These calculated values have been blurred a little, so none is exact.

For the carbon–zirconium complex (C_O–Zr_Al) in corundum (aluminum(III) oxide) (remark: C_O–Zr_Al(-3) has rearranged away from the named sites; the host may rearrange around C_O–Zr_Al(-3)), the pairing energy for Fermi level at the conduction band minimum (> 0 is attractive) expected from approximate HSE is -0.1 eV.
With exchange and correlation described by approximate PBE0, the pairing energy for (Ag_Zn-N_O)^+2 formed from Ag_Zn^0 + N_O^+2 (> 0 is attractive) for Ag on Zn's site next to N on O's site in wurtzite ZnO (P63mc) is 2.48 eV.
If approximate HSE is used for the arsenic–antimony complex (As_Si–Sb_Si) in zinc-blende SiGe (F-43m, long-range-ordered alloy), the resulting pairing energy for Fermi level in the middle of the gap (> 0 is attractive) is about -0.4 eV.
The approximate PBE0 number for the pairing energy for (Sc_Al-N_i)^0 formed from Sc_Al^0 + N_i^0 (> 0 is attractive) of the scandium–nitrogen complex (Sc_Al–N_i) in wurtzite aluminium nitride is 0.6 eV.
The approximate HSE functional places the pairing energy for (N_P-Va_Ga)^-1 formed from N_P^0 + Va_Ga^-1 (> 0 is attractive) for N on P's site next to a vacancy of Ga in zinc-blende GaP (F-43m) (remark: N_P–v_Ga can rearrange into a lower defect; v_Ga can rearrange into a lower defect) at about 0.38 eV.
With the approximate PBE0 functional, the pairing energy for (Sc_Hf-Y_Hf)^+1 formed from Sc_Hf^+1 + Y_Hf^0 (> 0 is attractive) for Sc on Hf's site next to Y on Hf's site in monoclinic HfO2 (P21/c) (remark: the host may rearrange around Sc_Hf–Y_Hf(+1); the host may rearrange around Sc_Hf(+1)) works out to about 1.3 eV.
Within the approximate r²SCAN approximation, the pairing energy for (C_B-Va_N)^+1 formed from C_B^+1 + Va_N^0 (> 0 is attractive) for C on B's site next to a vacancy of N in h-BN (P63/mmc) (remark: C_B–v_N can rearrange into a lower defect) takes the value about 1.20 eV.
If approximate PBE0 is used for Ga on Al's site next to N on O's site in theta-Al2O3 (C2/m), the resulting pairing energy for (Ga_Al-N_O)^+3 formed from Ga_Al^0 + N_O^+3 (> 0 is attractive) is about -0.36 eV.
Approximate HSE pairing energy for (Cd_Ga-Fe_Ga)^+1 formed from Cd_Ga^+1 + Fe_Ga^0 (> 0 is attractive) for the cadmium–iron complex (Cd_Ga–Fe_Ga) in α-gallium mononitride: 0.09 eV.
This section concerns the boron–vacancy complex (B_Si–Va_O) in zircon-type hafnium(IV) silicate, whose pairing energy for (B_Si-Va_O)^+1 formed from B_Si^-1 + Va_O^+2 (> 0 is attractive) in approximate r²SCAN is about 3.17 eV.
